Estimates for ideal, clean interfaces

a film of Fe (110) on Bi₂O₃ (010) (bismite structure) was studied in estimated r2SCAN+rVV10 (remark: this method failed a lab check: a work of adhesion's change between two substrates), where its interface separation energy equals 1.35 J m⁻².

Within estimated r2SCAN+rVV10, cubic PrMg₂ (100) on top of hexagonal Ru (10-10) is found to have a work of separation per unit area of 3.8 J m⁻².